A fitted model's guesses (not calculations).

According to ML-r2SCAN, quasi-harmonic to first order, rhombohedral Ta2TiAuN3 (space group R-3m) has a mean linear thermal expansion at 300 K by r2SCAN of 7.4 10⁻⁶/K.
According to ML-r2SCAN, quasi-harmonic to first order, monoclinic Ni2Pd5Pt2 (space group C2/m) has a mean linear thermal expansion at 300 K by r2SCAN of 11.9 10⁻⁶/K.
At the ML-r2SCAN, quasi-harmonic to first order level, monoclinic SmYAl3B3C2 (space group C2/c) shows a mean linear thermal expansion at 300 K by r2SCAN of 7.2 10⁻⁶/K.
According to ML-r2SCAN, quasi-harmonic to first order, LaHf3O4 (space group P2/c) has a mean linear thermal expansion at 300 K by r2SCAN of 6.7 10⁻⁶/K.